# Approximate values from a learned model for possibly hypothetical materials

We ran ML-r²SCAN+rVV10 on bilayer CuAlP2Se6 (remark: this method failed a lab check) and found that its separation energy per unit area is 0.270 J m⁻². When MoAg2Se4 in bilayer form is calculated with ML-r²SCAN+rVV10 (remark: this method failed a lab check), the separation energy per unit area is 0.290 J m⁻². When bilayer TiTeSe is calculated with ML-r²SCAN+rVV10 (remark: this method failed a lab check), the separation energy per unit area is 0.331 J m⁻². When Nb3RhSe8 in bilayer form is calculated with ML-r²SCAN+rVV10 (remark: this method failed a lab check), the separation energy per unit area is 0.356 J m⁻².